Read every value below as a machine-learned estimate of what the stated method would give, not as a calculation or measurement. Some random noise has been added.

What does ML-estimated HSE06 hybrid DFT give for the defect-pair binding energy of a single Si atom replacing Mo and substitutional Ba on the Mo site side by side in monolayer MoS2 (remark: all defects neutral)? 2.3 eV.
The ML-estimated r2SCAN meta-GGA number for the best-site segregation energy of Ga on the Si sublattice at the junction of TaNi2 and Si (111) (remark: an idealized interface) is -0.4 eV.
Using ML-estimated HSE06 hybrid DFT, we find that the binding energy (positive if they attract) (between neutral defects) for antimony-site silicon next to gallium-site magnesium (SiSb–MgGa) in gallium(III) antimonide is 0.3 eV.
In ML-estimated HSE06 hybrid DFT, the cumulative binding energy associated with a complex of one vacancy and three C and one Mg on adjoining lattice sites in silicon (remark: all defects neutral) is 4.3 eV.
The ML-estimated HSE06 hybrid DFT functional places the total cluster binding energy for a vacancy whose nearest neighbours include one As and two B in diamond-cubic Ge (remark: all defects neutral) at 1.8 eV.
As for the Zn (0001)/CrB-structured TaB (111) interface with Cl at a dose of 1.1e15 cm^-2 (remark: not checked against measurements), the relaxed separation energy per unit area with ML-estimated r2SCAN meta-GGA comes out at 0.4 J m⁻².
Property: film-substrate work of separation (including relaxation, with the impurity remaining on the surface where it is more stable); system: lithium niobate-structured LiTaO3 (11-20) coated with Ni (001), with S at a coverage of 0.43 ML at the boundary (remark: this method failed a lab check: a work of adhesion's change between two substrates); ML-estimated r2SCAN+rVV10 value: 0.5 J m⁻².
